Estimates, from a fitted model

# ML-estimated enthalpy of formation [eV/atom]; ML-estimated melting temperature [K]
Mn7Ti3, -0.28 1600
TaYbSr2O6, -3.53 2600
Cu0.23Ag0.69Co2.07Se4, -0.33 1100
Ag3ZrSrF9, -2.82 940
SmCoS0.25O2.732, -2.60 1700
GdCd6, -0.22 990
Ho2Li3As3, -1.19 1800
Sc4FeTe6S, -1.25 1500